Surrogate-model predictions

ML-predicted r2SCAN+rVV10 gives trigonal Sc2C(0001) on top of trigonal Ag2F(01-11) a work of separation of 3.99 J m⁻².
ML-predicted r2SCAN+rVV10 predicts that cubic LuS(100) on top of antiperovskite Ti3InN(100) has a work of separation of 1.69 J m⁻².
ML-predicted r2SCAN+rVV10 gives fcc Pt(100) on top of monoclinic TiO(201) a work of separation of 4.52 J m⁻².
ML-predicted r2SCAN+rVV10 gives orthorhombic V6Si5(110) on top of hexagonal Na3P(0001) (remark: this method failed a lab check: work of separation) a work of separation of 1.07 J m⁻².
ML-predicted r2SCAN+rVV10 predicts that tetragonal FePt(001) on top of tetragonal Pt3Ge(112) has a work of separation of 4.49 J m⁻².
ML-predicted r2SCAN+rVV10 gives P21/c Pt5Se4(001) on Pm-3m Ti3AlC(110) a work of separation of 3.81 J m⁻².
ML-predicted r2SCAN+rVV10 predicts that P4/mmm TiAlN2(001) [rock salt (100)] on Fm-3m Ca(111) has a work of separation of 0.88 J m⁻².
ML-predicted r2SCAN+rVV10 gives I41/amd Sn(100) on I41md TaP(101) a work of separation of 2 J m⁻².
ML-predicted r2SCAN+rVV10 predicts that orthorhombic Cs2S3(010) on top of SiO2(110) (I-42d) has a work of separation of 0.64 J m⁻².
ML-predicted r2SCAN+rVV10 gives P6/mmm CoSn(10-10) on P63mc CdSe(10-10) (remark: this method failed a lab check: work of separation) a work of separation of 1.04 J m⁻².
ML-predicted r2SCAN+rVV10 gives hexagonal Ru7B3(10-10) on top of orthorhombic GeF2(101) (remark: this method failed a lab check: work of separation) a work of separation of 1.43 J m⁻².
ML-predicted r2SCAN+rVV10 gives fcc Pd(100) on top of A-type Nd2O3(0001) (remark: this method failed a lab check: work of separation) a work of separation of 1.46 J m⁻².
ML-predicted r2SCAN+rVV10 predicts that cubic AlP(100) on top of tetragonal BiOBr(001) has a work of separation of 0.48 J m⁻².
ML-predicted r2SCAN+rVV10 gives D03 LaMg3(110) on top of cubic Cs2TeBr6(100) (remark: this method failed a lab check: work of separation) a work of separation of 0.6 J m⁻².
ML-predicted r2SCAN+rVV10 predicts that monoclinic Ta2Se3(10-1) on top of trigonal SrZn2P2(0001) (remark: this method failed a lab check: work of separation) has a work of separation of 0.45 J m⁻².
ML-predicted r2SCAN+rVV10 predicts that C40 NbGe2(10-10) on top of cubic LaNi2(100) has a work of separation of 2.93 J m⁻².
ML-predicted r2SCAN+rVV10 gives γ′-Cu3Al(001) on top of rhombohedral SrSn2As2(0001) a work of separation of 1.13 J m⁻².
ML-predicted r2SCAN+rVV10 gives fcc Pd(110) on top of β-ThCl4(100) (remark: this method failed a lab check: work of separation) a work of separation of 0.76 J m⁻².
ML-predicted r2SCAN+rVV10 predicts that hexagonal Pt2Si3(0001) on top of hexagonal TaSi2(10-10) has a work of separation of 3.17 J m⁻².
ML-predicted r2SCAN+rVV10 predicts that R-3m PtCoO2(0001) on Pm-3m SmRh(111) has a work of separation of 5.05 J m⁻².
ML-predicted r2SCAN+rVV10 predicts that I-4 Zr3Te(110) on Fm-3m PbS(100) (remark: this method failed a lab check: work of separation) has a work of separation of 2.8 J m⁻².
ML-predicted r2SCAN+rVV10 predicts that bcc Cr(100) on top of hexagonal ZrNi3(10-10) has a work of separation of 3.77 J m⁻².
ML-predicted r2SCAN+rVV10 gives C2/m Hf2Te(001) on Immm K2PtS2(011) (remark: this method failed a lab check: work of separation) a work of separation of 0.53 J m⁻².
ML-predicted r2SCAN+rVV10 predicts that tetragonal MoO2(100) on top of cubic PdCu3(100) has a work of separation of 1.27 J m⁻².